Machine-learning estimates, not calculations

Calculations on Ta₃B₂(100) (P4/mbm) on a Dy(0001) (P6₃/mmc) substrate with ML-r2SCAN+rVV10 yield a work of separation of 3.61 J/m². Calculations on Pm-3m FeNi3(100) on Fm-3m CsH(110) with ML-r2SCAN+rVV10 (remark: this method failed a lab check: work of separation) yield a work of separation of 1.13 J/m². With ML-r2SCAN+rVV10, we obtain for Au(001)/Al-terminated Ti₂AlN(0001) (211 MAX structure) (remark: this method has passed no lab check, and failed one on pairs that react) a work of separation of 3.13 J/m². Calculations on Y₂BiO₂(101) (I4/mmm) on a Nb₃B₄(001) (Immm) substrate with ML-r2SCAN+rVV10 yield a work of separation of 1.89 J/m². With ML-r2SCAN+rVV10, we obtain for InTe(100) (Fm3̄m) on a MoTe₂(001) (P2₁/m) substrate a work of separation of 0.35 J/m². Calculations on Hf₂Si(101) (I4/mcm) on a SrH₂(011) (Pnma) substrate with ML-r2SCAN+rVV10 (remark: this method failed a lab check: work of separation) yield a work of separation of 1.69 J/m². Calculations on In(101) on NaF(110) (rock salt structure) with ML-r2SCAN+rVV10 (remark: this method failed a lab check: a work of adhesion's change between two substrates) yield a work of separation of 0.44 J/m². With ML-r2SCAN+rVV10, we obtain for HoHg(110) (Pm3̄m) on a Ti₅Si₃(101̄0) (P6₃/mcm) substrate a work of separation of 2.96 J/m².